A fitted model's guesses for real and hypothetical materials.

We ran ML-r2SCAN+U and HSE06 on orthorhombic magnesium zinc iron oxide (Mg14ZnFeO16) [Pmmm] and found that its electronic permittivity is 3.15.
We ran ML-r2SCAN and r2SCAN+rVV10 on hexagonal Ag2SbBS4 [P6_3/m] and found that its electronic permittivity is 7.95.
When monoclinic Cd2Ge3O8 [P2_1] is calculated with ML-HSE06, on the structure from r2SCAN+U, the electronic permittivity is 3.48.
We ran ML-r2SCAN and HSE06 on triclinic copper(II) hexafluorozirconate [P-1] and found that its electronic permittivity is 2.20.
We ran ML-r2SCAN and r2SCAN+rVV10 on tetragonal HgRb2GeTe4 [I-42m] and found that its electronic permittivity is 7.43.
We ran ML-HSE06 on orthorhombic aluminum tantalate [Pnc2] and found that its electronic permittivity is 4.09.
When monoclinic zinc nickel gallium oxide (ZnNiGaO4) [C2/c] is calculated with ML-HSE06, the electronic permittivity is 4.84.
We ran ML-r2SCAN0 on monoclinic Th3Ba8Rb4Te2O22 [P2] and found that its electronic permittivity is 3.18.
When orthorhombic lead bismuth telluride (Pb3Bi2Te6) [Fddd] is calculated with ML-r²SCAN, the electronic permittivity is 27.7.
We ran ML-r²SCAN on orthorhombic nickel barium oxide (NiBa3O4) [Cmmm] and found that its electronic permittivity is 4.57.
When HgTiO3 [R-3c] is calculated with ML-HSE06, the electronic permittivity is 6.64.
When trigonal Al2AsP [P-3] is calculated with ML-r²SCAN, the electronic permittivity is 7.74.
When trigonal triphosphorus pentanitride [P-3] is calculated with ML-r²SCAN, the electronic permittivity is 4.05.
When orthorhombic cesium thallium indium antimonide (Cs4TlInSb4) [Pnma] is calculated with ML-r²SCAN, the electronic permittivity is 7.62.
We ran ML-HSE06 on Y7Th3Ga8N19 [P21] and found that its electronic permittivity is 6.24.
When Ca4SnO5 [P21/m] is calculated with ML-HSE06, the electronic permittivity is 4.23.
When tetragonal Ca3Hg3Te6Mo3S8 [P-42_1m] is calculated with ML-HSE06, the electronic permittivity is 6.89.
When monoclinic Mg2SrB2N4 [Cm] is calculated with ML-r²SCAN, the electronic permittivity is 3.95.
When rhombohedral Cu3TeSe3Cl [R3m] is calculated with ML-HSE06, the electronic permittivity is 7.95.
We ran ML-r²SCAN on hexagonal CdZn7PaLuO12 [P6_3mc] and found that its electronic permittivity is 4.23.
When triclinic calcium titanium telluride (CaTiTe3) [P-1] is calculated with ML-HSE06, on the structure from r2SCAN+U, the electronic permittivity is 11.7.
When Cd5GaTe5PdS2 [P-1] is calculated with ML-HSEsol, the electronic permittivity is 8.1.
When orthorhombic copper bismuth tantalum oxide (CuBi2Ta2O9) [Aea2] is calculated with ML-HSE06, the electronic permittivity is 5.09.
When orthorhombic silver thioarsenate [Pmn2_1] is calculated with ML-r2SCAN and r2SCAN+rVV10, the electronic permittivity is 7.31.